Machine-learning estimates, not calculations

[ML-predicted r2SCAN+rVV10] rhombohedral HgIn(01-12) deposited on orthorhombic PtGe2(010): work of separation = 1.53 J/m²
[ML-predicted r2SCAN+rVV10] orthorhombic Ag3Sn(100) deposited on bcc W(100): work of separation = 3.34 J/m²
[ML-predicted r2SCAN+rVV10] Fm-3m TiC(100) on Fm-3m Li3Sb(110) (remark: this method failed a lab check: work of separation): work of separation = 1.03 J/m²
[ML-predicted r2SCAN+rVV10] orthorhombic SrZrO3(101) deposited on rhombohedral NaInSe2(10-14): work of separation = 1.09 J/m²
[ML-predicted r2SCAN+rVV10] hexagonal Pd2Si(0001) deposited on cubic PbTe(100) (remark: this method failed a lab check: work of separation): work of separation = 1.3 J/m²
[ML-predicted r2SCAN+rVV10] tetragonal ZnGeAs2(110) deposited on antifluorite Na2O(110): work of separation = 1.35 J/m²
[ML-predicted r2SCAN+rVV10] cubic LaSe(100) deposited on orthorhombic BaCu2Se2(100) (remark: this method failed a lab check: work of separation): work of separation = 1.35 J/m²
[ML-predicted r2SCAN+rVV10] Fe(110) on a B-terminated VB2(0001) (aluminium diboride type) substrate (remark: this method has passed no lab check, and failed one on pairs that react): work of separation = 5.06 J/m²